Machine-learning estimates, not calculations

compound  space group  system  theory  remark  result
wurtzite gallium mononitride  -  complex of an Al dopant on a Ga site and Mn at an interstitial site  surrogate HSE  shallow levels aren't counted  trap level E_t − E_v (2+/1+) 1.62 eV
HfO2  Pca21  Be on Hf's site next to Si on Hf's site  ML-estimated HSE  shallow levels aren't counted  trap level E_t − E_v (1+/0) 0.94 eV
zinc blende gallium monoarsenide  F4̄3m  complex of a Nb dopant on a Ga site and a native Ga interstitial  ML-predicted HSE  shallow levels aren't counted  trap level E_t − E_v (1+/0) 1.32 eV
quartz (silicon(IV) oxide)  P3₂21  complex of a Hf dopant on a Si site and an Y dopant on a Si site  ML-HSE  shallow levels aren't counted  trap level E_t − E_v (1+/0) 1.18 eV
cubic yttrium sesquioxide  -  complex of H at an interstitial site and Li at an interstitial site  ML-HSE  shallow levels aren't counted  trap level E_t − E_v (2+/0) 3.16 eV
w-aluminium nitride  -  complex of a Be dopant on an Al site and a P dopant on a N site  estimated HSE  shallow levels aren't counted  trap level E_t − E_v (1+/0) 1.39 eV
3C-carborundum  -  complex of an O dopant on a C site and a Pt dopant on a Si site  surrogate HSE  shallow levels aren't counted  trap level E_t − E_v (2+/1+) 0.03 eV
zinc-blende InP  F-43m  Li on In's site next to N on P's site  ML-estimated HSE  shallow levels aren't counted  trap level E_t − E_v (1−/2−) 0.39 eV
diamond cubic elemental silicon  -  complex of substitutional Ag and substitutional Ag  ML-HSE  shallow levels aren't counted  trap level E_t − E_v (0/1−) 0.68 eV
zinc blende SiGe  -  complex of a Zn dopant on a Si site and a Zn dopant on a Si site, ordered alloy structure  ML-HSE  shallow levels aren't counted  trap level E_t − E_v (0/1−) 0.11 eV
zinc blende gallium(III) antimonide  F4̄3m  complex of a Sn dopant on a Ga site and Cl at an interstitial site  ML-estimated HSE  shallow levels aren't counted  trap level E_t − E_v (2+/0) 0.11 eV
monoclinic gallium sesquioxide  -  complex of a B dopant on a Ga site and a Cl dopant on an O site  ML-predicted HSE  shallow levels aren't counted  trap level E_t − E_v (2+/1+) 0.13 eV
wurtzite BeO  P63mc  Lu on Be's site next to Zr on Be's site  surrogate HSE  shallow levels aren't counted  trap level E_t − E_v (1+/0) 7.37 eV
h-boron nitride  P6₃/mmc  complex of a C dopant on a B site and an In dopant on a B site  surrogate HSE  shallow levels aren't counted  trap level E_t − E_v (1−/2−) 5.52 eV
alpha-Al2O3  R-3c  F on O's site next to interstitial Al  ML-estimated HSE  shallow levels aren't counted  trap level E_t − E_v (4+/2+) 5.08 eV
rutile tin(IV) oxide  P4₂/mnm  complex of a Sb dopant on a Sn site and C at an interstitial site  ML-estimated HSE  shallow levels aren't counted  trap level E_t − E_v (5+/3+) 1.18 eV
sinoite (disilicon dinitride oxide)  -  complex of a Nb dopant on a Si site and C at an interstitial site  ML-estimated HSE  shallow levels aren't counted  trap level E_t − E_v (0/1−) 3.37 eV
tetragonal SrTiO3  I4/mcm  W on Sr's site next to interstitial N  surrogate HSE  shallow levels aren't counted  trap level E_t − E_v (5+/3+) 1.68 eV
2H-moly disulfide  -  complex of a Re dopant on a Mo site and a Re dopant on a Mo site  surrogate HSE  shallow levels aren't counted  trap level E_t − E_v (1+/0) 0.77 eV
bixbyite diindium trioxide  Ia3̄  complex of a Nb dopant on an In site and Co at an interstitial site  ML-predicted HSE  shallow levels aren't counted  trap level E_t − E_v (5+/4+) 0.37 eV